Approximate values: calculated results with some random noise added.

The table lists the approximate r²SCAN+rVV10 with HSE06 band edges hole barrier from the lower sheet into the upper for MgAl2S4 on Mo0.5W0.5S2 (remark: this method failed a lab check: barrier for holes) as -0.3 eV.
The approximate r²SCAN+rVV10 with HSE06 band edges hole barrier from the lower sheet into the upper for a vertical WTe2/PtS2 heterostructure of monolayers (remark: this method failed a lab check: barrier for holes) is about -2.0 eV.
Property: hole barrier from the lower sheet into the upper; system: a vertical HfSeS/WSe2 heterostructure of monolayers (remark: this method failed a lab check: barrier for holes); approximate r²SCAN+rVV10 with HSE06 band edges value: 0.62 eV.
The approximate r²SCAN+rVV10 with HSE06 band edges data give the hole barrier from the lower sheet into the upper for a vertical Bi2Te2S/PdS2 heterostructure of monolayers (remark: this method failed a lab check: barrier for holes) as about -0.67 eV.
For BN on WSi2N4 (remark: this method failed a lab check: barrier for holes), the hole barrier from the lower sheet into the upper expected from approximate r²SCAN+rVV10 with HSE06 band edges is about 1.24 eV.
In the approximate r²SCAN+rVV10 with HSE06 band edges description of a vertical HfSeS/WSeS heterostructure of monolayers (remark: this method failed a lab check: barrier for holes), the hole barrier from the lower sheet into the upper is about 0.2 eV.
The hole barrier from the lower sheet into the upper that approximate r²SCAN+rVV10 with HSE06 band edges assigns to a vertical WSeS/PtSTe heterostructure of monolayers (remark: this method failed a lab check: barrier for holes) is about 0.9 eV.
Within approximate r²SCAN+rVV10 with HSE06 band edges, the hole barrier from the lower sheet into the upper for a vertical WSe2/PtSe2 heterostructure of monolayers (remark: this method failed a lab check: barrier for holes) comes to about 0.08 eV.
Based on approximate r²SCAN+rVV10 with HSE06 band edges, the hole barrier from the lower sheet into the upper for a vertical GaSe/BiTeBr heterostructure of monolayers (remark: this method failed a lab check: barrier for holes) is estimated at -0.42 eV.
Going by approximate r²SCAN+rVV10 with HSE06 band edges, the hole barrier from the lower sheet into the upper for a vertical BiOBr/SnS2 heterostructure of monolayers (remark: this method failed a lab check: barrier for holes) should be about 0.56 eV.
Applied to a vertical PtSSe/PtSe2 heterostructure of monolayers (remark: this method failed a lab check: barrier for holes), approximate r²SCAN+rVV10 with HSE06 band edges gives the hole barrier from the lower sheet into the upper as about 0.26 eV.
